Output of a DFT surrogate for known or invented materials.

ML-r2SCAN run on largely disordered Zn3Mg on amorphous Al2O3 (remark: a learned potential made the glass) finished: unrelaxed work of separation = 1.66 J/m²
ML-r2SCAN run on crystalline Ti3VC4 on amorphous HfO2 (remark: a learned potential made the glass) finished: unrelaxed work of separation = 1.44 J/m²
ML-r2SCAN run on crystalline Ti₃ScN₄/a-Al₂O₃ (remark: a learned potential made the glass) finished: unrelaxed work of separation = 1.25 J/m²
ML-r2SCAN run on crystalline Ti₃ZrC₄/a-Al₂O₃ (remark: a learned potential made the glass) finished: unrelaxed work of separation = 1.54 J/m²
ML-r2SCAN run on AlSb/a-ZrO₂ (remark: a learned potential made the glass) finished: unrelaxed work of separation = 1.94 J/m²
ML-r2SCAN run on crystalline Sc₃Al/a-HfO₂ (remark: a learned potential made the glass) finished: unrelaxed work of separation = 4.19 J/m²
ML-r2SCAN run on IrSc/a-SiO₂ (remark: a learned potential made the glass) finished: unrelaxed work of separation = 2.39 J/m²
ML-r2SCAN run on largely disordered Y/a-ZrO₂, with 4.5 O/nm² at the interface (remark: a learned potential made the glass) finished: unrelaxed work of separation = 5.05 J/m²
ML-r2SCAN run on crystalline Hf3AlC4 on amorphous ZrO2 (remark: a learned potential made the glass) finished: unrelaxed work of separation = 3.82 J/m²
ML-r2SCAN run on Mg₃Co/a-HfO₂ (remark: a learned potential made the glass) finished: unrelaxed work of separation = 1.80 J/m²
ML-r2SCAN run on FeIr/a-ZrO₂ (remark: a learned potential made the glass) finished: unrelaxed work of separation = 2.20 J/m²
ML-r2SCAN run on crystalline Au₃Ag/a-Al₂O₃, with 2 O/nm² at the interface (remark: a learned potential made the glass) finished: unrelaxed work of separation = 1.61 J/m²
ML-r2SCAN run on crystalline Ir₃Zr/a-ZrO₂, with 2 O/nm² at the interface (remark: a learned potential made the glass) finished: unrelaxed work of separation = 3.92 J/m²
ML-r2SCAN run on crystalline YN/a-Al₂O₃ (remark: a learned potential made the glass) finished: unrelaxed work of separation = 2.12 J/m²
ML-r2SCAN run on Zr₃Ru/a-SiO₂ (remark: a learned potential made the glass) finished: unrelaxed work of separation = 2.78 J/m²
ML-r2SCAN run on crystalline Tc/a-ZrO₂ (remark: a learned potential made the glass) finished: unrelaxed work of separation = 2.41 J/m²
ML-r2SCAN run on Pb₃Ta/a-HfSiO₄, with 4.5 O/nm² at the interface (remark: a learned potential made the glass) finished: unrelaxed work of separation = 1.25 J/m²
ML-r2SCAN run on crystalline NbZr on amorphous HfSiO4 with 4.5 O/nm² between them (remark: a learned potential made the glass) finished: unrelaxed work of separation = 2.05 J/m²
ML-r2SCAN run on ScMo on amorphous HfO2 (remark: a learned potential made the glass) finished: unrelaxed work of separation = 3.71 J/m²
ML-r2SCAN run on crystalline Ni₃MoN₄/a-Al₂O₃ (remark: a learned potential made the glass) finished: unrelaxed work of separation = 1.29 J/m²
ML-r2SCAN run on largely disordered HfRu/a-ZrO₂ (remark: a learned potential made the glass) finished: unrelaxed work of separation = 4.33 J/m²
ML-r2SCAN run on crystalline TcW/a-Al₂O₃ (remark: a learned potential made the glass) finished: unrelaxed work of separation = 2.34 J/m²
ML-r2SCAN run on crystalline Cu/a-ZrO₂, with 2 O/nm² at the interface (remark: a learned potential made the glass) finished: unrelaxed work of separation = 1.86 J/m²
ML-r2SCAN run on Pt₃Fe/a-HfO₂ (remark: a learned potential made the glass) finished: unrelaxed work of separation = 1.69 J/m²
ML-r2SCAN run on Zn₃W/a-SiO₂ (remark: a learned potential made the glass) finished: unrelaxed work of separation = 0.24 J/m²
ML-r2SCAN run on Al₃Ti/a-Al₂O₃ (remark: a learned potential made the glass) finished: unrelaxed work of separation = 1.53 J/m²
ML-r2SCAN run on largely disordered LaMg/a-HfO₂, with 7 O/nm² at the interface (remark: a learned potential made the glass) finished: unrelaxed work of separation = 3.34 J/m²
ML-r2SCAN run on Sr₃Ca/a-ZrO₂ (remark: a learned potential made the glass) finished: unrelaxed work of separation = 3.11 J/m²
ML-r2SCAN run on Al₃Lu/a-HfO₂, with 2 O/nm² at the interface (remark: a learned potential made the glass) finished: unrelaxed work of separation = 2.93 J/m²
ML-r2SCAN run on PtZr/a-SiO₂ (remark: a learned potential made the glass) finished: unrelaxed work of separation = 1.99 J/m²
ML-r2SCAN run on Sn3Mn on amorphous ZrO2 (remark: a learned potential made the glass) finished: unrelaxed work of separation = 0.46 J/m²
ML-r2SCAN run on crystalline PtTaN₂/a-Al₂O₃, with 4.5 O/nm² at the interface (remark: a learned potential made the glass) finished: unrelaxed work of separation = 3.34 J/m²